Predictions of a model fitted to DFT for materials that may not exist.

Crystal	Symmetry	System	Method	Remark	Result
CrRh<sub>3</sub>O<sub>6</sub>	R-3, No. 148	-	ML-HSE06	-	clamped-ion dielectric permittivity ε(∞) 7.59
Ba<sub>4</sub>GeAs<sub>3</sub>	P-43m, No. 215	(1 1 1) surface plane	ML-RPBE	-	energy of adsorption of OH (GGA-RPBE) -1.23 eV
1L α-In<sub>2</sub>Se<sub>3</sub> (tetrahedral In down) contacted by VSe<sub>2</sub>	-	-	ML-r²SCAN+rVV10 with HSE06 band edges	this method failed a lab check	electron Schottky barrier 1.12 eV
Cs8MgGa2Cu2Te9	P-1	-	ML-r²SCAN+rVV10	-	estimated band-gap energy 1.65 eV
1L PbI<sub>2</sub> contacted by Zn(10-10)	-	-	ML-r²SCAN+rVV10	-	work of adhesion W<sub>adh</sub> for rigid separation 0.25 J/m2
NaLaPo2	Pnna	-	ML-r²SCAN+rVV10	-	bulk elastic modulus 28.3 GPa
Li<sub>3</sub>Ta<sub>20</sub>CuOs<sub>16</sub>	C2/m, No. 12	-	ML-r2SCAN	-	ħω_p 2.63 eV
La<sub>4</sub>PdAl<sub>12</sub>	Im-3m, No. 229	-	ML-r2SCAN	-	estimated band-gap energy 0.00 eV
Hf<sub>3</sub>Ga<sub>2</sub>Ir<sub>6</sub>Pd	P6<sub>3</sub>/mmc, No. 194	-	ML-r2SCAN	-	ħω_p 3.08 eV
TiNbN	P4/nmm, No. 129	-	ML-r2SCAN	-	bulk elastic modulus 230 GPa
CH3NdO7S	Pm	-	ML-r²SCAN+rVV10	-	effective mass of holes 6.9 mₑ
BaNb2O4	P63/mmc	-	ML-r2SCAN	-	static dielectric constant 14.2